Estimates, from a fitted model

For each compound: ML-estimated volume per atom [Å^3]; ML-estimated Debye temperature [kelvins]; ML-estimated formation energy [eV/atom]
LiBi2Te3Cl: 30.1 160 -0.58
ScB2InO6: 10.18 620 -2.85
La7MnSe8O4: 22.7 240 -2.67
Na4Bi3I13O36: 15.70 230 -0.68
Co0.63Mo0.37: 12.32 460 -0.04
C2PdNCl3: 21.5 160 -0.19
B3H12Sb: 11.56 230 0.04
NaP2O2N2H4Cl: 12.90 310 -1.06